# A fitted model's guesses for known or invented materials (not first-principles results)

ML-r2SCAN run on amorphous SiO2/HfO2 stack with an oxide layer whose cations are 75% tin and 25% thulium (remark: a learned potential made the glass; this method failed a lab check; the HfO2 is largely crystalline) finished: shift in threshold voltage = -0.065 V
ML-r²SCAN+rVV10 with HSE06 band edges run on Ce16Ti7RuO48 (C2/m), interstitial Ce, in the growth that favours it most (remark: further charges may be stable) finished: energy of defect formation with the Fermi level at the gap centre = 2.94 eV